At the ML-r2SCAN+rVV10 level, the (101) surface of Ba2AlRu2Pt2 in P2221 shows a surface energy of 0.99 J/m2.
According to ML-r2SCAN with HSE06 band edges, the F-terminated diamond(110)/HfRh interface (remark: this method failed a lab check) has an electron barrier of 0.65 eV.
At the ML-r2SCAN+rVV10 level, triclinic Y2Sr2Se5 in No. 2 (remark: without LO-TO splitting) shows a top optical phonon of 213 cm-1.
At the ML-r2SCAN level, the (111) surface of SrYPrTe4 in P2/m (remark: 4f levels left out) shows an ionization energy of 5.10 eV.